## ordered LaGa₁.₅Al₂.₅ (P-4m2, #115)
ML-r²SCAN results
reflectance (dip in reflectance): 59.2 %

## Ni₂Pa (P4/mmm, #123)
ML-r²SCAN results
reflectance (dip in reflectance): 52.7 %

## TaCu (P4/nmm, #129)
ML-r²SCAN results
reflectance (dip in reflectance): 50.3 %

## BaLaY₂Ru (Pbcn, #60)
ML-r²SCAN results
reflectance (dip in reflectance): 47.7 %

## Cr₂Zn₂Al₇ (C2/m, #12)
ML-r²SCAN results
reflectance (dip in reflectance): 56.9 %

## Al₂Fe₄RhAu (P4/mmm, #123)
ML-r²SCAN results
reflectance (dip in reflectance): 45.8 %

## Li4NbIr3RuW3 (Pmmm)
ML-r²SCAN results
reflectance (dip in reflectance): 53.0 %

## Ce12Ti46PN (P4/mmm)
ML-r²SCAN results
reflectance (dip in reflectance): 53.4 %

## Sc₄Hf₃TlN₈ (R-3m, #166)
ML-r²SCAN results
reflectance (dip in reflectance): 10.2 %

## Mg₂AgGe (P4/mmm, #123)
ML-r²SCAN results
reflectance (dip in reflectance): 61.2 %

## PtAuLi2 (C2/m)
ML-r²SCAN results
reflectance (dip in reflectance): 49.0 %

## CaPd₄Au₂ (I4/mmm, #139)
ML-r²SCAN results
reflectance (dip in reflectance): 45.7 %

## Sr₈Al₃ (Pna2₁, #33)
ML-r²SCAN results
reflectance (dip in reflectance): 50.2 %

## SrLa₄Sc₈Se₉ (Cmmm, #65)
ML-r²SCAN results
reflectance (dip in reflectance): 19.8 %

## CoYSn4 (R-3m)
ML-r²SCAN results
reflectance (dip in reflectance): 54.1 %

## TaZr (Cmmm, #65)
ML-r²SCAN results
reflectance (dip in reflectance): 46.2 %

## GaSn3B (R-3m)
ML-r²SCAN results
reflectance (dip in reflectance): 62.9 %

## Zr4C2BiTe (P4/n)
ML-r²SCAN results
reflectance (dip in reflectance): 38.3 %

## BiAl₂O₂ (I4/mmm, #139)
ML-r²SCAN results
reflectance (dip in reflectance): 21.6 %

## TbMg₂In (Fm-3m, #225)
ML-r²SCAN results
reflectance (dip in reflectance): 52.7 %

## MgAg₂Al₃ (Cmmm, #65)
ML-r²SCAN results
reflectance (dip in reflectance): 72.7 %

## Y₃Mg₂RhIn₂Ga (Amm2, #38)
ML-r²SCAN results
reflectance (dip in reflectance): 45.3 %

## Y₆Pt₂O₃Ge (C2/m, #12)
ML-r2SCAN+rVV10 results
reflectance (dip in reflectance): 30.8 %

## VIrO4 (Cmmm)
ML-r2SCAN+U results
reflectance (dip in reflectance): 19.8 %

## Ti₃CS₃ (P2₁/m, #11)
ML-r²SCAN results
reflectance (dip in reflectance): 31.9 %

## Zr₅Sc₃Mn₇Rh₃ (F-43m, #216)
ML-r²SCAN results
reflectance (dip in reflectance): 49.1 %

## NbAu₄Al₃ (I2₁3, #199)
ML-r²SCAN results
reflectance (dip in reflectance): 54.2 %

## TiCr4Os (Cmmm)
ML-r²SCAN results
reflectance (dip in reflectance): 56.5 %

## Ba₃CaTiNi₃B₆Ru₂ (Pm, #6)
ML-r²SCAN results
reflectance (dip in reflectance): 39.0 %

## Mn₂Ga₅PPt₄ (P2₁/c, #14)
ML-r²SCAN results
reflectance (dip in reflectance): 45.5 %

## ScCuSi (P6₃/mmc, #194)
ML-r²SCAN results
reflectance (dip in reflectance): 33.2 %

## LiAlGaCuAs (F-43m, #216)
ML-r²SCAN results
reflectance (dip in reflectance): 40.7 %